Estimates, from a fitted model

At 300 K, TeIrSe has an ML-estimated Debye temperature of 240 K.
Ba3Cu2O5 -> ML-estimated band gap: 1.13 eV